Surrogate-model predictions

| Compound | Space group | System | Functional | Migration barrier [eV] |
|---|---|---|---|---|
| hexagonal beryllium oxide (BeO) | P6_3mc, No. 186 | interstitial S (S_i) diffusion, wurtzite, neutral | estimated r²SCAN | 1.4 |
| cubic SiGe | F-43m, No. 216 | interstitial Ag (Ag_i) diffusion, ordered zinc-blende, neutral | ML-r²SCAN | 0.5 |
| hexagonal silicon carbide (SiC) | P6_3mc, No. 186 | interstitial As (As_i) diffusion, 4H, +2 charge state | ML-estimated r²SCAN | 2.48 |
| ZrO2 | P42/nmc | Fe migration by the interstitial mechanism, tetragonal, charge +4 | surrogate r²SCAN | 2.32 |
| monoclinic IGZO (InGaZnO4) | P2/m, No. 10 | interstitial Se (Se_i) diffusion, ordered crystalline, +2 charge state | ML-estimated r²SCAN | 1.12 |
| cubic niobium (Nb) | Im-3m, No. 229 | Nb-vacancy-assisted migration of Nb-site Al, bcc | estimated r²SCAN | 0.98 |
| trigonal silica (SiO2) | P3_221, No. 154 | interstitial Ge (Ge_i) diffusion, α-quartz, +4 charge state | estimated r²SCAN | 0.56 |
| cubic gallium phosphide (GaP) | F-43m, No. 216 | Ga-vacancy-assisted migration of Ga-site La, zinc-blende, -3 charge state | surrogate HSE06 | 2.51 |